Task: estimate the ML-r²SCAN result for VMn3 (P3m1).
Answer: longitudinal sound velocity v_L 5.17 km s⁻¹

Q: What does ML-r²SCAN give for Mg12As7Te2 (C2/m)?
A: The theoretical density is 3.43 g/cc.

Q: What does ML-r2SCAN with HSE06 band edges give for N replacing O (N(O)) in copper gallium oxide (R-3m) (in the growth environment that most promotes this defect) (remark: further charges may be stable)?
A: The energy of formation for net charge -1 with the electron chemical potential at the VBM is 4.38 eV.

Task: estimate the ML-r2SCAN+rVV10 with HSE06 band edges result for Bi replacing Te (Bi(Te)) in Ba2Te3 (Pnma) (in the growth environment that most promotes this defect) (remark: further charges may be stable).
Answer: energy of formation for net charge 0 with the electron chemical potential at the VBM 1.03 eV

Q: What does ML-r2SCAN+rVV10 give for Ag3SbTe2 (P222_1)?
A: The interband part of Im ε(ω) at a photon energy of 1.5 eV is 16.3.

Task: estimate the ML-r²SCAN result for FrLaW2O8 (I-4).
Answer: energy of formation including the spin-orbit interaction -2.77 eV per atom

Task: estimate the ML-r²SCAN result for Y2TiNbSi2 (P-4m2).
Answer: Debye temperature θ_D 402 K

Task: estimate the ML-r2SCAN+rVV10 result for Ir(111) on Zr-terminated Zr2SnC(0001) (remark: this method failed a lab check).
Answer: Young's contact angle 20 degrees

Q: What does ML-r2SCAN+rVV10 with HSE06 band edges give for As2SO6(001) with a Zr3O(10-11) overlayer (remark: this method failed a lab check)?
A: The hole barrier height is 2.92 eV.

Q: What does ML-GGA-PBEsol give for CaSrO (P4/nmm)?
A: The electronic density of states at the Fermi level N(E_F) is 0.349 per eV per atom.

Task: estimate the ML-r²SCAN result for Mg4Pt2Zn5 (P2/m).
Answer: ρλ product along the best axis 11.2 ×10⁻¹⁶ Ω m²

Task: estimate the ML-r²SCAN result for ordered SnGa0.5Al0.5 (Pmma).
Answer: energy width ΔE of the hyperbolic window 0.000 eV

Q: What does ML-r²SCAN give for Sc3Os2Si3 (Cmcm)?
A: The Poisson's ratio is 0.260.

Q: What does ML-r²SCAN give for SrCd2Ni3O6 (Im-3)?
A: The maximum phonon gap is 12 cm⁻¹.

Task: estimate the ML-r²SCAN result for YZn4Al8 (I4/mmm) (remark: probably metallic, and in good metals electrons carry most of the heat).
Answer: minimum lattice thermal conductivity κ_min 0.96 W/(m·K)

Q: What does ML-r²SCAN give for Pd6Ga2S9 (F222) (at 300 K)?
A: The frequency at 50% cumulative lattice thermal conductivity is 41.1 cm⁻¹.

Q: What does ML-r²SCAN give for Ca4U2V2Sn2O19 (Cmce) (at T = 300 K)?
A: The lattice contribution to the thermal diffusivity is 1.11 mm²/s.

Task: estimate the ML-r²SCAN result for KNa2AlO3 (Pnma).
Answer: maximum IR mode intensity 500 km/mol

Q: What does ML-HSE06 + spin-orbit coupling give for the In0.625Al0.375As0.3125P0.6875/GaPSb (Sb fraction 0.875) heterojunction (substrate: InP(001))?
A: The estimated energy gap of In0.625Al0.375As0.3125P0.6875 is 1.70 eV.

Task: estimate the ML-r²SCAN result for GaAs2 (I4_122).
Answer: k²_max (thickness-shear mode) 0.4 %

Q: What does ML-r²SCAN give for Sc4Te2Tl (R-3m)?
A: The estimated band gap including spin-orbit coupling is 0.00 eV.

Task: estimate the ML-r2SCAN+rVV10 result for Na2Se(110) with a CdGeAs2(100) overlayer.
Answer: shortest film–substrate distance 2.54 angstrom

Task: estimate the ML-r²SCAN result for BiNb3O9 (P21/m).
Answer: C13 75 GPa

Task: estimate the ML-r²SCAN result for Ba3Pt11 (Immm).
Answer: interband part of Im ε(ω) at a photon energy of 1.25 eV 31.1